Estimates for ideal, clean interfaces

Q: What does estimated r2SCAN+rVV10 give for Ni3Ge(100)/Ta2N(11-2-1)?
A: The ideal work of separation is 4.93 J/m².

Task: estimate the estimated r2SCAN+rVV10 result for Ti3SiC2(0001)/Cu3Au(111).
Answer: ideal work of separation 4.09 J/m²

Task: estimate the estimated r2SCAN+rVV10 result for Mg(0001)/Cu3NbS4(110) (remark: this method failed a lab check: work of separation).
Answer: ideal work of separation 1 J/m²

Q: What does estimated r2SCAN+rVV10 give for P42/mnm CoGa3(001) on Pm-3m SrMg(110)?
A: The ideal work of separation is 2.09 J/m².

Q: What does estimated r2SCAN+rVV10 give for Ta2B(101)/NaI(110) (remark: this method failed a lab check: work of separation)?
A: The ideal work of separation is 0.85 J/m².

Task: estimate the estimated r2SCAN+rVV10 result for MgGeO3(110)/Ca2PI(0001).
Answer: ideal work of separation 0.25 J/m²

Q: What does estimated r2SCAN+rVV10 give for MoN(10-11)/Ta3N5(001) (remark: this method failed a lab check: work of separation)?
A: The ideal work of separation is 3.62 J/m².

Q: What does estimated r2SCAN+rVV10 give for Cmcm ZrSi2(001) on Pm-3m TiTc(110)?
A: The ideal work of separation is 4.05 J/m².

Q: What does estimated r2SCAN+rVV10 give for Pt2B(0001)/NdN(100) (remark: this method failed a lab check: work of separation)?
A: The ideal work of separation is 2.31 J/m².

Task: estimate the estimated r2SCAN+rVV10 result for Pm-3m TiRu(110) on R-3 Ba2BiSbO6(11-20) (remark: this method failed a lab check: work of separation).
Answer: ideal work of separation 3.33 J/m²

Q: What does estimated r2SCAN+rVV10 give for Cmcm SnSe(010) on P63/mmc CaIn2P2(10-10)?
A: The ideal work of separation is 0.52 J/m².

Q: What does estimated r2SCAN+rVV10 give for ScSb(100)/Ni3Se2(01-12)?
A: The ideal work of separation is 0.66 J/m².

Task: estimate the estimated r2SCAN+rVV10 result for I4/mcm Ta2Si(101) on I4/mmm Y2BiO2(103).
Answer: ideal work of separation 2 J/m²

Q: What does estimated r2SCAN+rVV10 give for Pm-3n V3Ge(100) on Pm-3m SrTl(110)?
A: The ideal work of separation is 1.86 J/m².

Q: What does estimated r2SCAN+rVV10 give for Sr3GeO(100)/GdAlO3(100)?
A: The ideal work of separation is 0.9 J/m².

Task: estimate the estimated r2SCAN+rVV10 result for P-6m2 MoP(10-10) on Pm-3m AuZn(111).
Answer: ideal work of separation 1.82 J/m²

Task: estimate the estimated r2SCAN+rVV10 result for TaC(100)/IrAs3(100) (remark: this method failed a lab check: work of separation).
Answer: ideal work of separation 1.14 J/m²

Task: estimate the estimated r2SCAN+rVV10 result for Mg(0001)/Ni2In3(0001).
Answer: ideal work of separation 1.6 J/m²

Q: What does estimated r2SCAN+rVV10 give for Sc2C(0001)/VN(100)?
A: The ideal work of separation is 3.22 J/m².

Q: What does estimated r2SCAN+rVV10 give for ScSb(100)/hexagonal Co(10-10)?
A: The ideal work of separation is 2.41 J/m².

Task: estimate the estimated r2SCAN+rVV10 result for P63/mmc Cd(10-10) on Pm-3m ZrRu(100).
Answer: ideal work of separation 3.26 J/m²

Q: What does estimated r2SCAN+rVV10 give for Pnnm InS(010) on R-3m KBiS2(10-14)?
A: The ideal work of separation is 0.91 J/m².

Task: estimate the estimated r2SCAN+rVV10 result for Ag(111)/In2Si2O7(110) (remark: this method failed a lab check: work of separation).
Answer: ideal work of separation 0.98 J/m²

Task: estimate the estimated r2SCAN+rVV10 result for Ta3B2(100)/ZrGeO4(112) (remark: this method failed a lab check: work of separation).
Answer: ideal work of separation 3.39 J/m²